Estimated by a model fitted to DFT

* NiSi2(111) on top of Mg(10-10): ML-predicted r²SCAN+rVV10 interface separation energy 1.77 J/m2
* NbRh3(111) on top of Ti5Si4(001): ML-predicted r²SCAN+rVV10 interface separation energy 4.34 J/m2
* I4/mcm Pt3Ge(101) on P63/mmc Re(10-11): ML-predicted r²SCAN+rVV10 interface separation energy 5.13 J/m2
* NbAu2(11-20) on top of Hf2Si(101): ML-predicted r²SCAN+rVV10 interface separation energy 3.76 J/m2